Learned estimates of DFT results for real and hypothetical materials (not first-principles results)

Calculations on Va_O in LaVCr₂O₇ (No. 8) with ML-r2SCAN with HSE06 band edges (remark: further charges may be stable) yield a (0/-1) CTL above the VBM of 2.73 eV.
With ML-r2SCAN with HSE06 band edges, we obtain for Oᵢ in NiP₂O₆ (No. 53) (remark: further charges may be stable) a (0/-1) CTL above the VBM of 2.80 eV.
With ML-HSE06 hybrid DFT, we obtain for Ni_Mg in Mg₃BN₃ (No. 123) (remark: further charges may be stable) a (0/-1) CTL above the VBM of 0.97 eV.
Calculations on Ni_Mo in MoS₂ (No. 194) with ML-HSE06 hybrid DFT (remark: further charges may be stable) yield a (0/-1) CTL above the VBM of 0.63 eV.